CaPt3C in P-6m2 by ML-r²SCAN => shear modulus 54 GPa
hafnium (Hf) in P6_3/mmc, dilute-limit Cu incorporation by ML-r²SCAN => heat of solution from its element 0.7 eV
amorphous SiO2/HfO2 with an oxide layer of 75% Rb and 25% Y by ML-r²SCAN (remark: a learned potential made the glass; this method failed a lab check; the HfO2 is largely crystalline) => threshold shift -1.74 V
Zr8Ti3CrCo15Rh5(114) slab in I-4m2 by an ML model of the study of adsorption in HSE06 (starting from r2SCAN's structures) => adsorption energy of NH3 by HSE06 -1.2 eV
ordered BaSe0.25S0.75 in P2/m by ML-r2SCAN+rVV10 => shear modulus 26 GPa
HgZnSe2 in C2/c, neutral Se vacancy, Se-rich by ML-r²SCAN => formation energy 1.7 eV
Mo2As in P4/nmm, As and Mo on each other's sites, charge: 0 by ML-r²SCAN => energy to exchange two nearby atoms 3.3 eV
strontium iron oxide (Sr2Fe2O5) in Pbam, (111) slab by ML-r²SCAN => surface energy 1.1 J/m²
CsNaAgSb in P4/mmm by ML-r2SCAN+rVV10 => hole mass 0.7 m_e
Mg0.125Zn0.875O/Mg0.375Zn0.625O heterojunction, strained to In0.25Ga0.75N (0001) by ML-HSE06 with spin–orbit coupling (remark: this method failed a lab check) => electron barrier from the first layer into the second 0.3 eV
amorphous Te0.67As0.23Ga0.1 by ML-r2SCAN+D3 (remark: a learned potential made the glass) => estimated gap without tail states 1.0 eV
beryllium zinc telluride (BeZnTe2) in I-42d, Zn_Te center by ML-HSE (remark: further charges may be stable) => transition level above valence band (+1/0) 1.0 eV
niobium aluminum carbide (Nb6AlC4) in Cmcm, (001) slab by ML-r²SCAN => adsorption energy of F by r2SCAN -2.6 eV
Na3V5GeO16 in C2 by ML-r²SCAN (remark: without LO-TO splitting) => highest zone-center phonon 1012 cm⁻¹
SrInIO6 in P-31c by ML-r2SCAN+rVV10 => static dielectric constant 9
magnesium iron carbide (MgFeC2) in Pnma, Fe–Mg antisite pair, charge: 0 by ML-r²SCAN => energy to exchange two nearby atoms 2.5 eV
BaZnAs2O5 in P-1, temperature: 300 K by ML-r²SCAN => isotopically pure lattice thermal conductivity 1.6 W/(m K)
yttrium cobalt silicide (YCoSi2) in P2_1/m by ML-r²SCAN => estimated band gap 0.0 eV
cubic RuAl (110) on a monoclinic NdS2 (100) substrate by ML-r2SCAN+rVV10 with HSE06 band edges (remark: this method failed a lab check; 4f levels left out) => electron barrier -0.3 eV
Eu9Pu3NpSb3O24(120) slab in Cm by ML-r²SCAN => surface energy 0.8 J/m²
MgSr on amorphous ZrO2 with 4.5 O/nm² between them by ML-r²SCAN (remark: a learned potential made the glass) => unrelaxed work of separation 3.4 J/m²
strontium cobalt iron oxide (Sr4CoFeO8) in Cmmm, Sr diffusion via vacancies, ion charge: 3, path: the easiest by ML-r2SCAN on a learned potential's paths => migration barrier 1.7 eV
barium strontium gold oxide (BaSr4Au2O8) in I4/mmm, N_O center by ML-DD-RSH-CAM (remark: further charges may be stable) => transition level above valence band (0/-1) 3.3 eV
bilayer GaGeS by ML-r2SCAN+rVV10 (remark: this method failed a lab check) => work of separation 0.25 J/m²
amorphous Zr84Mo16 oxide by ML-r²SCAN (remark: a learned potential made the glass) => static dielectric constant 22
barium manganese oxide (BaMnO2) in Pna2_1 by ML-r²SCAN => electron effective mass 0.5 electron masses
LaCdO in P4/nmm, O migration by the vacancy mechanism, path: the easiest by ML-r2SCAN on a learned potential's paths => migration barrier 1.4 eV
Tl2SrBr4 in I4/mmm by ML-r2SCAN+rVV10 => electron effective mass 0.5 electron masses
ordered CsTe0.75Se0.25 in P2/m by ML-r2SCAN and r2SCAN+rVV10 => electronic permittivity 4.5
amorphous Zr0.54Fe0.36Nb0.1 by ML-r²SCAN (remark: a learned potential made the glass) => density 7.1 g/cm³
magnesium selenate (MgSeO4) in Cmcm by ML-HSE => formation energy -1.5 eV per atom
In0.5Al0.125Ga0.375As/In0.1875Al0.8125As0.8125P0.1875 heterojunction, strained to GaP0.5Sb0.5 (001) by ML-HSE06 with spin–orbit coupling (remark: this method failed a lab check) => hole barrier from the first layer into the second 0.5 eV